ML estimates for materials that may not exist

compound, symmetry, theory, n-type DOS effective mass [m0]
HfGeSeS3, Cmc21, ML-r²SCAN+rVV10, 1.16